# Neural-network predictions for materials that may not exist

[ML-r2SCAN with HSE06 band edges] ZrGe on an InAlAs₂ (110) substrate (remark: this method failed a lab check): electron barrier = 0.4 eV
[ML-r2SCAN] Hf (space group P63/mmc), dilute P solute: heat of solution from its element = -0.8 eV
[ML-HSE06] amorphous Si₂₀.₂La₁₁.₈Ta₂.₈O₆₅.₂ (remark: a learned potential made the glass): estimated gap with tail states = 5.6 eV
[ML-r2SCAN+rVV10] IFe₃ (space group P1̄, No. 2) (remark: without LO-TO splitting): top optical phonon = 293 cm⁻¹
[ML-r2SCAN] Ca₂SnZrO₆ (space group C222, No. 21): bulk modulus = 153 GPa
[an ML model of the study of adsorption in HSE06+D4 (starting from r2SCAN's structures)] LuPtSi (space group Pnma, No. 62), (1 0 1) slab: adsorption energy of H by HSE06+D4 = -0.7 eV
[ML-r2SCAN+rVV10] amorphous N:H (87 at.% N and 13 at.% H, ρ = 3.081 g/cm³) (remark: a learned potential made the glass): Young's modulus = 430 GPa
[ML-r2SCAN] Cs₃NaZn₂H₈ (space group P3̄m1, No. 164): bulk modulus = 15 GPa
[ML-HSE06] C₂H₅N₃Se₂ (space group P2₁, No. 4): estimated band gap = 2.6 eV
[ML-r2SCAN+rVV10] GdBi₁₆GaAs₆Te₁₈ (space group P1, No. 1): bulk modulus = 29 GPa
[ML-r2SCAN] Ca3Al3N5 (space group P-1): electronic permittivity by r2SCAN = 4.7
[ML-r2SCAN+U] Ni₂₂Sn₆Ge₇O₄₁ (space group P3₁, No. 144): hole mass = 5 m_e